Machine-learning estimates, not calculations

Fm-3m HoTe(100) on P42/mnm MgTa2O6(100); ML-r2SCAN+rVV10 (remark: this method failed a lab check: work of separation); W_sep 0.92 J/m^2
A15 W (111) on a Cu (110) substrate; ML-r2SCAN+rVV10; W_sep 4.79 J/m^2
ZrAl3 (001) on a Fe (110) substrate; ML-r2SCAN+rVV10; W_sep 3.87 J/m^2
Ti2O (10-10) on a CoGa (110) substrate; ML-r2SCAN+rVV10; W_sep 4.17 J/m^2
MoGe2 (100) on a Rb2CaH4 (001) substrate; ML-r2SCAN+rVV10 (remark: this method failed a lab check: work of separation); W_sep 0.55 J/m^2
ZrN (100) on an YP (100) substrate; ML-r2SCAN+rVV10; W_sep 1.2 J/m^2
NbGa3 (101) on a Hf2Si (211) substrate; ML-r2SCAN+rVV10; W_sep 3.38 J/m^2
Fe3C (110) on a Mo2N (101) substrate; ML-r2SCAN+rVV10; W_sep 4.59 J/m^2
AuZn (110) on an InP (110) substrate; ML-r2SCAN+rVV10 (remark: this method failed a lab check: work of separation); W_sep 1.23 J/m^2
YGa2 (0001) on a Ru (10-11) substrate; ML-r2SCAN+rVV10; W_sep 3.65 J/m^2
rutile-type OsO2 (101)/Zr (0001) interface; ML-r2SCAN+rVV10 (remark: this method has passed no lab check, and failed one on pairs that react); W_sep 5.55 J/m^2
monoclinic tungsten trioxide-type WO3 (001)/Pb (001) interface; ML-r2SCAN+rVV10 (remark: this method failed a lab check: a work of adhesion's change between two substrates); W_sep 0.58 J/m^2
Mo2B (101) on a Tm (0001) substrate; ML-r2SCAN+rVV10; W_sep 3.79 J/m^2
P6/mmm VB2(10-12) on P4/mmm TaRu(110); ML-r2SCAN+rVV10; W_sep 4.96 J/m^2
PbF2 (110) on a SrP (10-10) substrate; ML-r2SCAN+rVV10; W_sep 1.51 J/m^2
BeSe (111)A on a CaMg2As2 (0001) substrate; ML-r2SCAN+rVV10; W_sep 0.75 J/m^2